| Compound | Space group | Theory | Largest shear piezoelectric strain coefficient [pC/N] |
|---|---|---|---|
| Ba2Cu2SeSF2 | P4mm, no. 99 | ML-r2SCAN meta-GGA | 2.05 |
| BaNiOS2 | P212121, no. 19 | ML-r2SCAN meta-GGA | 7.0 |